Estimates, from a fitted model

Columns: ML-estimated enthalpy of formation [eV per atom]; ML-estimated shear modulus [GPa]; ML-estimated tensile modulus [GPa]; ML-estimated thermal conductivity [W/m·K]
F10 Mg4 Sr1 | -3.9 40.3 101 4.08
HfN3 | -0.73 92 229 10.6
BiBr2Cl3Li2 | -1.4 9.0 23.2 0.52
PbO1.8106Mn0.1574 | -1.2 37.6 94 1.58
Co3 Gd1 | -0.20 42.9 115 12.2
O5 Zr3 | -3.5 80 206 5.7
La3 Sc1 | -0.06 16.1 41.0 10.4
Eu1 In3 | -0.49 24.9 63 24.1
Ag1 Si1 (P63/mmc, No. 194) | 0.10 35.8 99 29.6
CsBrO2F2 | -1.2 6.6 16.8 0.61
F1 Ga1 O1 | -2.6 69 181 12.8
BiS0.43Se0.57I | -0.38 11.9 29.9 0.57
Ge1 O1 | -1.4 32.5 74 6.4
Si1 Ti3 | -0.52 70 185 11.6
F14 Ga3 K5 | -3.1 17.4 43.9 2.60
Cu1 Na1 S1 | -0.8 26.4 65 1.55